1. Ca9S2F14 (space group P-3): ML-r2SCAN electron polaron coupling constant α 4.3
2. LaTa7O19 (space group P-6c2): ML-r2SCAN electron polaron coupling constant α 4.5
3. GaLiSiO4 (space group Pnma): ML-r2SCAN electron polaron coupling constant α 1.96
4. GaMgAs (space group C2): ML-r2SCAN electron polaron coupling constant α 0.316
5. K2CdGeS4 (space group I-42m): ML-r2SCAN electron polaron coupling constant α 1.62
6. Nb3LuS6 (space group Imm2): ML-r2SCAN electron polaron coupling constant α 0.205
7. Ba2CdCu2GeWS9 (space group P1): ML-r2SCAN electron polaron coupling constant α 2.80
8. LuIn3N4 (space group Cm): ML-r2SCAN electron polaron coupling constant α 0.280
9. InGaHg2Te4 (space group I-42m): ML-r²SCAN+rVV10 and r²SCAN electron polaron coupling constant α 0.175
10. pyrochlore yttrium ruthenate: ML-r²SCAN+U electron polaron coupling constant α 1.41
11. rubidium fluoride (space group Fm-3m): ML-r2SCAN electron polaron coupling constant α 4.6
12. Ca3BCNCl2 (space group Pnma): ML-r2SCAN electron polaron coupling constant α 2.18
13. Sn3Ni2Hf4Rb6O21 (space group P1): ML-r2SCAN electron polaron coupling constant α 6.4
14. K2S3 (space group Cmc21): ML-r²SCAN+rVV10 and r²SCAN electron polaron coupling constant α 2.29
15. In2Sr2Ba3Se6 (space group R-3m): ML-r2SCAN electron polaron coupling constant α 2.12
16. BiZnSr2As (space group Cmc21): ML-r²SCAN+rVV10 and r²SCAN electron polaron coupling constant α 0.364